Crystal & Symmetry & Theory & Refractive index at long wavelengths \\
\hline
C7H6ClN5Hg & P21/c & ML-r2SCAN+rVV10 shifted to the HSE06 gap & 1.84 \\